Surrogate-model predictions

LiTaO3 in R3c, Zr migration by the interstitial mechanism, rhombohedral, charge +2 by ML-hybrid DFT (HSE06) -> migration barrier 1.93 eV
In2O3 in Ia-3, Te migration by the vacancy mechanism, bixbyite, on O's site, paired with a vacancy of O, charge +2 by surrogate DFT (r2SCAN) -> migration barrier 2.39 eV
ordered ferroelectric Hf0.5Zr0.5O2, Fe hopping between interstitial positions, +2 charge state by ML-DFT (r2SCAN) -> migration barrier 2.27 eV
AlAs in F-43m, Pd migration by the interstitial mechanism, zinc-blende, charge 0 by ML-estimated DFT (r2SCAN) -> migration barrier 0.44 eV
GaN, S hopping between interstitial positions, +2 charge state by ML-predicted hybrid DFT (HSE06) -> migration barrier 1.47 eV
CdTe, vacancy-mediated Re diffusion on the Cd sublattice, -2 charge state by ML-estimated DFT (r2SCAN) -> migration barrier 1.49 eV
GeO2 in P3121, Co migration by the interstitial mechanism, α-quartz, charge +1 by surrogate DFT (r2SCAN) -> migration barrier 0.31 eV
YOF in R-3m, Ar migration by the interstitial mechanism, rhombohedral, charge 0 by surrogate DFT (r2SCAN) -> migration barrier 1.39 eV
Ga2O3 in C2/m, B migration by the interstitial mechanism, β-phase, charge -1 by ML-estimated DFT (r2SCAN) -> migration barrier 1.62 eV
zircon-type ZrSiO4, vacancy-mediated N diffusion on the O sublattice, +3 charge state by estimated hybrid DFT (HSE06) -> migration barrier 2.26 eV
GaP, Hf hopping between interstitial positions, +1 charge state by estimated hybrid DFT (HSE06) -> migration barrier 2.06 eV
GaAs, I hopping between interstitial positions, +3 charge state by ML-estimated DFT (r2SCAN) -> migration barrier 1.69 eV